Approximate values: calculated results with some random noise added.

For a system consisting of N diffusing interstitially in hexagonal SiC (P6_3mc, No. 186, 4H, net charge 0, unpaired electrons: 1), the approximate r2SCAN migration barrier (within the (0 0 1) plane) is 2.2 eV.
For Au migration by the interstitial mechanism in BN (P63/mmc, hexagonal, charge +1), the migration barrier (within the (0 0 1) plane) expected from approximate r2SCAN is about 0.21 eV.
The short answer is that the approximate r2SCAN migration barrier (along [1 0 0]) for C migration by the interstitial mechanism in NiSi (Pnma, orthorhombic) is about 1.5 eV.
Approximate r2SCAN puts the migration barrier (within the (0 0 1) plane) for Ti diffusing interstitially in tetragonal InGaAs2 (P-4m2, No. 115, ordered zinc-blende, doubly positive, unpaired electrons: 2) at 0.5 eV.
Using approximate r2SCAN, we find that the migration barrier (within the (0 0 1) plane) for Zn diffusing interstitially in hexagonal BeO (P6_3mc, No. 186, wurtzite, net charge 0) is 1.21 eV.
[approximate r2SCAN] The migration barrier (along [0 1 0]) for V(O)-mediated S(O) diffusion in monoclinic ZrO2 (P2_1/c, No. 14, monoclinic, net charge 0) (remark: In HSE06, in the smaller cell, the end of a hop relaxed to below the form that HSE06's barrier counts from, so that barrier may be too low by about 0.1 eV) is about 2.73 eV.
For V(C)-mediated Te(C) diffusion in cubic C (Fd-3m, No. 227, diamond-cubic, net charge 0) (remark: r2SCAN's barrier changed by -0.51 eV from the smaller supercell to the larger, so it may not be converged in the cell's size), the approximate r2SCAN migration barrier (in all three dimensions) is 10.50 eV.
Result for V(Ta)-mediated Ru(Ta) diffusion in cubic Ta (Im-3m, No. 229, bcc), approximate r2SCAN level, migration barrier (in all three dimensions): 1.94 eV.
[approximate r2SCAN] The migration barrier (in all three dimensions) for La diffusing interstitially in GaP (triply positive) is 0.8 eV.
